{"compound": "Pm-3m LaMg(110) on Pm-3m LaAlO3(110)", "method": "ML-r2SCAN+rVV10 with HSE06 band edges", "remark": "this method failed a lab check", "p-SBH [eV]": 4.38}
{"compound": "I4/mmm MoSi2(101) on P42/nmc HfO2(100), fit 2", "method": "ML-r2SCAN+rVV10 with HSE06 band edges", "remark": "this method failed a lab check", "p-SBH [eV]": 4.25}
{"compound": "Ir3Ge7(100) contact on BP(111)B", "method": "ML-r2SCAN+rVV10 with HSE06 band edges", "remark": "this method failed a lab check", "p-SBH [eV]": 0.65}
{"compound": "P4/mmm CoPt(001) on I-43d Bi4Si3O12(100)", "method": "ML-r2SCAN+rVV10 with HSE06 band edges", "remark": "this method failed a lab check", "p-SBH [eV]": 2.59}
{"compound": "Fm-3m Au(111) on R-3m Ba3V2O8(0001)", "method": "ML-r2SCAN+rVV10 with HSE06 band edges", "remark": "this method failed a lab check", "p-SBH [eV]": 1.61}
{"compound": "Pt(100) contact on AgCoO2(10-10)", "method": "ML-r2SCAN+rVV10 with HSE06 band edges", "remark": "this method failed a lab check", "p-SBH [eV]": 1.41}
{"compound": "Ti(0001) contact on Ag2BaSnSe4(010)", "method": "ML-r2SCAN+rVV10 with HSE06 band edges", "remark": "this method failed a lab check", "p-SBH [eV]": 0.20}
{"compound": "Fm-3m CoSi2(111) on R-3m CdCN2(01-12)", "method": "ML-r2SCAN+rVV10 with HSE06 band edges", "remark": "this method failed a lab check", "p-SBH [eV]": 1.79}
{"compound": "tetragonal YSi2(101) contact on ZnPtF6(01-12)", "method": "ML-r2SCAN+rVV10 with HSE06 band edges", "remark": "this method failed a lab check", "p-SBH [eV]": 3.20}
{"compound": "Sb(0001) contact on RbSmO2(10-14), lattice match 3", "method": "ML-r2SCAN+rVV10 with HSE06 band edges", "remark": "this method failed a lab check; 4f levels left out", "p-SBH [eV]": 1.63}
{"compound": "ScPt3(100) contact on SnS2(0001)", "method": "ML-r2SCAN+rVV10 with HSE06 band edges", "remark": "this method failed a lab check", "p-SBH [eV]": 1.71}
{"compound": "YSi(111) contact on B6As(01-12)", "method": "ML-r2SCAN+rVV10 with HSE06 band edges", "remark": "this method failed a lab check", "p-SBH [eV]": 2.09}